Surrogate-model predictions

| formula | symmetry | case | theory | binding energy (positive if they attract) (between neutral defects) [eV] |
|---|---|---|---|---|
| monoclinic HfO2 | P21/c | single Sr atom replacing Hf directly beside a single Be atom replacing Hf | surrogate HSE06 | 2.13 |